## TlRbO$_4$F$_6$ in P$\bar{3}$m1, No. 164
ML-r2SCAN+rVV10 results
shear modulus: 6.9 GPa

## Cu$_3$Ag in P4/nmm, No. 129
ML-r2SCAN results
shear modulus: 38.7 GPa